Rough figures, taken from calculations and perturbed at random

diamond cubic Si, Bi_Si substitution paired with Te at a Si site; approximate HSE06; +3/+1 thermodynamic level (from VBM) 0.03 eV
HfO2, Zr substituting Hf and migrating via a Hf vacancy [-4], monoclinic; approximate r2SCAN; energy barrier for diffusion (excluding formation) (along [0 0 1]) 2.35 eV
theta-Al2O3, nearest-neighbour configuration of Si at a site normally held by Al and the Si_Al substitutional defect; approximate HSE06; complex binding energy for total charge 0 1.33 eV
wurtzite GaN (P63mc), complex of iron replacing a gallium atom and phosphorus replacing a nitrogen atom; approximate HSE06; fixed-charge binding energy (q = 0) 0.27 eV